Estimates, from a fitted model

For each compound: ML-estimated formation enthalpy [eV per atom]; ML-estimated Debye θ [K]; ML-estimated volume per atom V₀ [Å³ per atom]
Re₂C₄O₁₃ = -1.44, 300, 13.1
RbGa₉O₁₄ = -2.27, 500, 11.4
Ni₂MoO₅ = -1.63, 460, 11.2
CaTiAlO₄F = -3.49, 600, 11.5
MgSe₂ = -0.99, 300, 22
Pb(AsF₆)₂ = -2.26, 190, 14.3
NaTlTe₂ = -0.52, 130, 32
KClO₂F₂ = -1.07, 210, 17.0